Machine-learning estimates, not calculations

Task: estimate the estimated HSE06 result for interstitial P in the +3 charge state in zinc-blende ZnTe.
Answer: diffusion barrier 1.28 eV

Task: estimate the ML-predicted HSE06 result for W on Sn's site next to interstitial H in romarchite (SnO).
Answer: binding energy for E_F pinned at the valence band's top -0.36 eV

Q: What does surrogate HSE06 give for the Te_O-V_Mg complex in rock-salt MgO (remark: shallow levels aren't counted)?
A: The +4/+3 charge-state transition energy above the VBM is 0.5 eV.

Q: What does surrogate HSE06 give for C replacing a Ti atom beside substitutional Br on the O sublattice in tetragonal SrTiO3?
A: The binding energy evaluated at the conduction band's bottom is 0.99 eV.

Q: What does ML-predicted HSE06 give for the Ni_Ga-F_i complex in β-Ga2O3?
A: The energy lowering upon pairing, Ni_Ga(-1) + F_i(-1) → Ni_Ga–F_i(-2) is -0.16 eV.

Task: estimate the ML-estimated HSE06 result for one K atom in an interstitial position as a nearest neighbour of Y on the Ga sublattice in wurtzite GaN.
Answer: pair binding energy (Y_Ga(0) + K_i(+1) → Y_Ga–K_i(+1)) 0.11 eV

Task: estimate the estimated HSE06 result for the P_Al-S_N complex in wurtzite AlN.
Answer: defect-pair binding energy for P_Al(0) + S_N(+1) → P_Al–S_N(+1) 1.06 eV

Q: What does ML-HSE06 give for hafnium in place of one zirconium atom paired with sulfur in place of one oxygen atom in monoclinic ZrO2?
A: The binding energy (positive if they attract) (Hf_Zr(0) + S_O(-1) → Hf_Zr–S_O(-1)) is 0.06 eV.

Q: What does ML-estimated HSE06 give for a complex of interstitial O and interstitial O in Si-I?
A: The binding energy (positive if they attract) (O_i(0) + O_i(0) → O_i–O_i(0)) is 0.64 eV.

Q: What does ML-estimated HSE06 give for Al replacing a Ga atom next to O on the As site in zinc-blende GaAs (space group F-43m) (remark: shallow levels aren't counted)?
A: The transition level for +1/-1 relative to the VBM is 0.89 eV.

Q: What does ML-estimated r2SCAN give for the 0 state of Se_O + V_O complex in HfO2 (space group Pca21) (polar orthorhombic)?
A: The migration barrier is 2.96 eV.

Q: What does estimated HSE06 give for a single Co interstitial and the Y_Ti substitutional defect on neighbouring sites in rutile TiO2 (space group P42/mnm) (remark: shallow levels aren't counted)?
A: The location of ε(+2/+1) above the valence band edge is 1 eV.

Task: estimate the estimated HSE06 result for an extra, interstitial Cr atom paired with an extra, interstitial Li atom in hexagonal La2O3.
Answer: binding energy of the neutral pair 0.69 eV

Q: What does estimated r2SCAN give for C migration by the vacancy mechanism in Y3Al5O12 (space group Ia-3d) (garnet, on O's site, paired with a vacancy of O, charge 0)?
A: The migration barrier is 1.87 eV.

Q: What does ML-predicted HSE06 give for Te in place of one N atom beside Br at a N site in β-Si3N4 (remark: shallow levels aren't counted)?
A: The thermodynamic +1/-1 level above the valence band is 4.47 eV.

Task: estimate the surrogate HSE06 result for a single Ti atom replacing Al and an interstitial Li atom side by side in theta-Al2O3 (remark: shallow levels aren't counted).
Answer: ε(+2/+1) referenced to the valence band edge 3.02 eV